compound & symmetry & case & theory & remark & result \\
\hline
cubic NaHf3AlIn4Sb3Pb & P-43m & - & ML-r²SCAN+rVV10 & - & ΔH_f -0.27 eV atom⁻¹ \\
orthorhombic CsTaMoO6 & Imma & - & ML-r2SCAN & - & ΔH_f -2.61 eV atom⁻¹ \\
tetragonal RaAl2Te4 & P4/nbm & - & ML-r²SCAN+rVV10 & - & effective mass of electrons 0.31 m₀ \\
rhombohedral CaSnF6 (11-20) covered by orthorhombic SrRuO3 (010) & - & - & ML-r²SCAN+rVV10 & this method failed a lab check & W_sep 1.37 J/m2 \\
orthorhombic Zr2RhSn(001) & Pnma & - & ML-r2SCAN & - & work function Φ 3.93 eV \\
monoclinic Ag16In15GaSe16S16 & C2 & - & ML-HSEsol & - & estimated band gap 1.23 eV \\
hexagonal NbW6Mo3(20-21) & P6/mmm & - & ML-r2SCAN & - & *CH3 adsorption energy ΔE from r2SCAN -0.27 eV \\
triclinic CsHg2O2 & P-1 & at a temperature of 300 K & ML-r2SCAN & - & isotopically pure lattice thermal conductivity 0.98 W m⁻¹ K⁻¹ \\
triclinic NiH12C3N12O & P-1 & - & ML-r2SCAN & - & effective mass of electrons 10.8 m₀ \\
orthorhombic BeZrTe(010) & Cmcm & - & ML-r2SCAN & - & work function Φ 4.18 eV \\
rhombohedral Ba3SrZn2W2O12 & R3m & Ni incorporated on the Sr sublattice & ML-HSE06 & further charges may be stable & (0/+1) charge transition level above the VBM 0.68 eV \\
trigonal Ra2Nb4O7 & P3m1 & - & ML-r2SCAN & - & Drude plasma frequency calculated with r2SCAN 2.14 eV \\